Within ML-PBEsol + SOC, Ta2Si (space group I4/mcm) is found to have a room-temperature resistivity of 43.2 μΩ·cm. Within ML-HSE06, the (10-11) surface of Fe2O3 (space group R-3c) (from the bulk band edges) is found to have an ionization potential of 7.66 eV.